# Learned estimates of DFT results for known or invented materials

With ML-r²SCAN, we obtain for Al4C2SeS (space group P3m1) a shear modulus of 46.2 GPa. Calculations on the (001) surface of Ce4Ni6Cr23 (space group C2/m) with ML-r²SCAN yield a surface energy of 1.75 J/m2.